Surrogate-model predictions for materials that may not exist (not simulated directly).

With ML-r2SCAN, we obtain for Sb3Mo on top of a-HfO2 (remark: a learned potential made the glass) a unrelaxed work of separation of 0.29 J/m².
Calculations on Na3ReO5 (P41212) with ML-r2SCAN yield a bulk modulus of 46.7 GPa.
Calculations on single-layer SnO/Ti3C2Cl2 with ML-r2SCAN+rVV10 with HSE06 band edges (remark: this method failed a lab check) yield an electron barrier of 2.50 eV.
Calculations on MgSb2O10P2 (#1) with ML-r2SCAN yield a hole mass of 1.96 m_e.